At the ML-DFT (r2SCAN) level, the (010) surface of Y2LaAlN (Cmcm) shows a surface energy of 1.0 J m⁻². According to ML-r²SCAN+rVV10, the (001) surface of Y2ScSb3 (C2/m) has a surface energy of 1.1 J m⁻². According to ML-DFT (r2SCAN), a (11-22)-oriented surface of titanium molybdenum nitride (Ti3MoN4) (P-6m2, hexagonal) has a surface energy of 2.2 J m⁻². At the ML-DFT (r2SCAN) level, the (0001) surface of Hf3Mo3Bi2 (R32) shows a surface energy of 1.5 J m⁻². According to ML-r²SCAN+rVV10, a (010)-oriented Ba2SnGeN surface (P21/m, monoclinic) has a surface energy of 0.6 J m⁻². According to ML-DFT (r2SCAN), the (0001) surface of Li6AgGa2 (R-3m) has a surface energy of 0.6 J m⁻². At the ML-DFT (r2SCAN) level, the (113) surface of CsRbBr2 (P4/mmm) shows a surface energy of 0.2 J m⁻². According to ML-DFT (r2SCAN), the (11-1) surface of ScGeBO5 (P-1) has a surface energy of 1.0 J m⁻². At the ML-DFT (r2SCAN) level, a (011)-oriented surface of lithium tantalum niobium oxide (Li6TaNbO8) (P2/c, monoclinic) shows a surface energy of 0.8 J m⁻². According to ML-r²SCAN+U+rVV10, a (11-1)-oriented surface of strontium iron fluoride (SrFeF5) (P21/c, monoclinic) has a surface energy of 0.6 J m⁻². At the ML-DFT (r2SCAN) level, a (211)-oriented SeAg4Si2 surface (P42/mnm, tetragonal) shows a surface energy of 0.5 J m⁻². At the ML-DFT (r2SCAN) level, a (301)-oriented intermetallic Zr2Cu2Al surface (P4/mbm, tetragonal) shows a surface energy of 1.9 J m⁻². At the ML-DFT (r2SCAN) level, a (100)-oriented surface of calcium niobium hydride (CaNb2H7) (I41md, tetragonal) shows a surface energy of 1.0 J m⁻². According to ML-DFT (r2SCAN), a (100)-oriented surface of strontium iridium nitride (Sr6IrN) (C2/m, monoclinic) has a surface energy of 0.4 J m⁻². According to ML-DFT (r2SCAN), the (001) surface of In6WO12 (C2/m) has a surface energy of 0.9 J m⁻². At the ML-DFT (r2SCAN) level, a (10-10)-oriented TiMn6V25Fe4Co3 surface (R32, rhombohedral) shows a surface energy of 2.8 J m⁻². According to ML-DFT (r2SCAN), a (001)-oriented surface of zirconium palladium silicide (ZrPd2Si) (I-4m2, tetragonal) has a surface energy of 1.7 J m⁻². According to ML-r²SCAN+rVV10, a (110)-oriented LaInTeFe surface (P21/m, monoclinic) has a surface energy of 0.8 J m⁻². According to ML-DFT (r2SCAN), a (001)-oriented intermetallic TiRu2 surface (P-1, triclinic) has a surface energy of 2.5 J m⁻². At the ML-DFT (r2SCAN) level, a (0001)-oriented intermetallic Co4Ni7Cu surface (P-3m1, trigonal) shows a surface energy of 1.9 J m⁻². According to ML-DFT (r2SCAN), a (310)-oriented surface of Al2Se3 (aluminum selenide) (I213, cubic) has a surface energy of 0.3 J m⁻². According to ML-DFT (r2SCAN), a (310)-oriented intermetallic ZrSc2 surface (C2/m, monoclinic) has a surface energy of 1.5 J m⁻². According to ML-DFT (r2SCAN), a (100)-oriented Ba4Ge6O19 surface (I23, cubic) has a surface energy of 0.7 J m⁻². At the ML-DFT (r2SCAN) level, a (101)-oriented surface of francium manganese fluoride (Fr3MnF5) (I4/mcm, tetragonal) shows a surface energy of 0.2 J m⁻². At the ML-DFT (r2SCAN) level, a (111)-oriented surface of potassium copper hafnium telluride (K2Cu2HfTe4) (C2/m, monoclinic) shows a surface energy of 0.2 J m⁻². At the ML-DFT (PBEsol) level, a (021)-oriented intermetallic Ca3Zn11 surface (Immm, orthorhombic) shows a surface energy of 1.0 J m⁻². At the ML-DFT (r2SCAN) level, a (001)-oriented ZnGeSiO5 surface (P2/c, monoclinic) shows a surface energy of 1.1 J m⁻². According to ML-r²SCAN+rVV10, a (01-18)-oriented surface of strontium tin selenide (Sr4SnSe5) (R-3m, rhombohedral) has a surface energy of 0.5 J m⁻². At the ML-DFT (r2SCAN) level, a (001)-oriented surface of scandium iron carbide (ScFeC) (Pmmm, orthorhombic) shows a surface energy of 2.1 J m⁻². At the ML-DFT (r2SCAN) level, a (10-1)-oriented surface of sodium rhenium oxide (Na3ReO5) (P21, monoclinic) shows a surface energy of 0.4 J m⁻². At the ML-r²SCAN+rVV10 level, a (01-11)-oriented WTeSe surface (P-3m1, trigonal) shows a surface energy of 0.7 J m⁻². At the ML-DFT (r2SCAN) level, the (100) surface of Hf2Se3S3 (Pm) shows a surface energy of 0.1 J m⁻².